Estimates for ideal, clean interfaces

estimated r2SCAN+rVV10 run on SbI3 (10-11) (R-3) covered by HfC (100) (Fm-3m) (remark: this method failed a lab check: work of separation) finished: ideal work of separation (W_sep) = 0.57 J m-2
estimated r2SCAN+rVV10 run on Pnma SrRuO3(100) on Fm-3m Rh(110) finished: ideal work of separation (W_sep) = 2.52 J m-2
estimated r2SCAN+rVV10 run on Pmmn TaNi3(010) on Fd-3m YPt2(111) finished: ideal work of separation (W_sep) = 4.17 J m-2
estimated r2SCAN+rVV10 run on SrO (100) (Fm-3m) covered by Mo (110) (Im-3m) (remark: this method failed a lab check: work of separation) finished: ideal work of separation (W_sep) = 1.14 J m-2
estimated r2SCAN+rVV10 run on I4/m Ti4O5(101) on I4/mcm CsN3(100) (remark: this method failed a lab check: work of separation) finished: ideal work of separation (W_sep) = 1.2 J m-2
estimated r2SCAN+rVV10 run on MoO3 (100) (Pnma) covered by MnPd (110) (P4/mmm) (remark: this method failed a lab check: work of separation) finished: ideal work of separation (W_sep) = 1.8 J m-2
estimated r2SCAN+rVV10 run on AlSb (111)B (F-43m) covered by MgBe2N2 (0001) (P-3m1) finished: ideal work of separation (W_sep) = 0.69 J m-2
estimated r2SCAN+rVV10 run on SnF4 (001) (I4/mmm) covered by Bi2TeO5 (100) (Aem2) finished: ideal work of separation (W_sep) = 0.26 J m-2
estimated r2SCAN+rVV10 run on MgO (100) (Fm-3m) covered by HfGeO4 (001) (I41/a) finished: ideal work of separation (W_sep) = 0.53 J m-2
estimated r2SCAN+rVV10 run on Al (111) (Fm-3m) covered by Pd4S (001) (P-421c) finished: ideal work of separation (W_sep) = 4.16 J m-2
estimated r2SCAN+rVV10 run on GaS (0001) (P63/mmc) covered by NdCuS2 (001) (P21/c) finished: ideal work of separation (W_sep) = 0.25 J m-2
estimated r2SCAN+rVV10 run on P63mc CdSe(10-10) on P21/c XeF3(10-1) finished: ideal work of separation (W_sep) = 0.36 J m-2
estimated r2SCAN+rVV10 run on K2Se (110) (Fm-3m) covered by Nb2AlC (0001) (P63/mmc) (remark: this method failed a lab check: work of separation) finished: ideal work of separation (W_sep) = 1.29 J m-2
estimated r2SCAN+rVV10 run on Nb (111) (Im-3m) covered by Pt2Si3 (0001) (P63/mmc) finished: ideal work of separation (W_sep) = 4.33 J m-2
estimated r2SCAN+rVV10 run on TiN (100) (Fm-3m) covered by NbIr3 (100) (Pm-3m) finished: ideal work of separation (W_sep) = 2.93 J m-2
estimated r2SCAN+rVV10 run on SrSb2O6 (11-20) (P-31m) covered by PtSn2 (111) (Fm-3m) (remark: this method failed a lab check: work of separation) finished: ideal work of separation (W_sep) = 1 J m-2
estimated r2SCAN+rVV10 run on Zr2Se (100) (Pnnm) covered by ScB12 (110) (Fm-3m) finished: ideal work of separation (W_sep) = 2.64 J m-2
estimated r2SCAN+rVV10 run on Pd3Sn (111) (Pm-3m) covered by Al (110) (Fm-3m) finished: ideal work of separation (W_sep) = 2.78 J m-2
estimated r2SCAN+rVV10 run on Ta5N6 (10-10) (P63/mcm) covered by Ir3Si (001) (I4/mcm) finished: ideal work of separation (W_sep) = 5.09 J m-2
estimated r2SCAN+rVV10 run on Pbcn V2C(110) on R-3m PdCoO2(0001) finished: ideal work of separation (W_sep) = 5.73 J m-2
estimated r2SCAN+rVV10 run on Immm V3B4(001) on P-6m2 MoC(11-20) finished: ideal work of separation (W_sep) = 5.45 J m-2
estimated r2SCAN+rVV10 run on I4/mmm ZrH2(101) on Cmcm YSi(010) finished: ideal work of separation (W_sep) = 1.55 J m-2
estimated r2SCAN+rVV10 run on HfW2 (111) (Fd-3m) covered by Ti4O5 (001) (I4/m) finished: ideal work of separation (W_sep) = 3.47 J m-2
estimated r2SCAN+rVV10 run on InGaAs2 (100) (P-4m2) [zincblende (110)] covered by Sr3SiO (100) (Pnma) finished: ideal work of separation (W_sep) = 0.99 J m-2
estimated r2SCAN+rVV10 run on Fd-3m MgCu2(110) on I-42d CdSnP2(110) (remark: this method failed a lab check: work of separation) finished: ideal work of separation (W_sep) = 2.04 J m-2
estimated r2SCAN+rVV10 run on RbAlF4 (001) (P4/mbm) covered by NaI (100) (Fm-3m) finished: ideal work of separation (W_sep) = 0.14 J m-2
estimated r2SCAN+rVV10 run on P6/mmm YGa2(11-20) on I4/mmm Pt2Si(112) finished: ideal work of separation (W_sep) = 2.76 J m-2
estimated r2SCAN+rVV10 run on CaCO3 (0001) (R-3c) covered by Si2N2O (010) (Cmc21) finished: ideal work of separation (W_sep) = 1.65 J m-2
estimated r2SCAN+rVV10 run on TmAu (110) (Pm-3m) covered by TiW (111) (Fd-3m) [bcc (111)] finished: ideal work of separation (W_sep) = 3.15 J m-2
estimated r2SCAN+rVV10 run on Cs2SnCl6 (110) (Fm-3m) covered by YRh2 (110) (Fd-3m) (remark: this method failed a lab check: work of separation) finished: ideal work of separation (W_sep) = 1.52 J m-2
estimated r2SCAN+rVV10 run on La(001) on Sr-ended SrMoO3(001) (cubic perovskite structure) (remark: this method has passed no lab check, and failed one on pairs that react) finished: separation work = 1.31 J m-2
estimated r2SCAN+rVV10 run on Nb3Sn (100) (Pm-3n) covered by ZrAl3 (001) (I4/mmm) finished: ideal work of separation (W_sep) = 3.13 J m-2